Formula, Symmetry, Method, Remark, Estimated VBM–CBM gap [eV]
Cu3FeO9Rh2Sc2, P-6m2, ML-HSEsol, -, 1.89
germanium monosulfide (GeS), P6_3/m, ML-DFT-HSE06, -, 1.64
Ni2Zn, I4/mmm, ML-DFT-HSE06, -, 0.00
BaAu2GaSe4, I222, ML-DFT-HSE06, -, 0.00
Mg3Co5Ni10As3, P4/mmm, ML-DFT-HSE06, -, 0.00
O2Sc2Se, P6_3/mmc, ML-G0W0 with spin-orbit coupling, -, 2.61
Li2MgB4H, R-3m, ML-DFT-HSE06, -, 0.00
RbAg2TaS4, Ama2, ML-DFT-HSE06, -, 3.05
C2IrTa, R-3m, ML-DFT-HSE06, -, 0.00
GeTa2O7, P2/c, ML-DFT-HSE06, -, 4.64
Cs10Hf2Mg5O20Si3, P-1, ML-DFT-HSE06, -, 4.88
NiMoRhO3F5, P2/m, ML-DFT-HSE06, -, 2.25
CuO5Zr2, Cm, ML-DFT-HSE06, -, 3.17
PbSe2, I-42d, ML-DFT-HSE06, -, 0.92
DyRbTe2, R-3m, ML-DFT-HSE06, 4f levels left out, 1.96
CaO8P2Si2, P-1, ML-DFT-HSE06, -, 5.74
EuI6Mg2, C2/m, ML-DFT-HSE06, -, 3.13
C13H17N3OS, P-1, ML-DFT-HSE06, -, 3.88
B9Th, P-3m1, ML-DFT-HSE06, -, 0.00
AlBa8Fe8O32Te7, P1, ML-DFT-HSE06, -, 1.75
NaSrN, P4/nmm, ML-DFT-HSE06, -, 1.28
AlLa3S7Sc, C2/m, ML-DFT-HSE06, -, 0.09
CaGd3HO5, Cmc2_1, ML-DFT-HSE06, -, 4.69
Ba6In2O8(O2), I4/m, ML-DFT-HSE06, -, 3.60
BiSe3Tl, P2_1, ML-DFT-HSE06, -, 1.09
Sc4Te5Se, C2/m, ML-DFT-HSE06, -, 0.00
Na4Ti2(PO4)3, R-3c, ML-DFT-HSE06, -, 1.18
arsenic pentafluoride (AsF5), I4/m, ML-DFT-HSE06, -, 7.04
Ba9Br4Cl2Ge3, Amm2, ML-DFT-HSE06, -, 0.14
Ca2Li3O6Ti, C2/m, ML-DFT-HSE06, -, 0.00
As18O36S2W, R-3, ML-DD-r2SCANH with spin-orbit coupling, -, 4.08
Cu2NiTe4Zn, I-42m, ML-DFT-HSE06, -, 0.00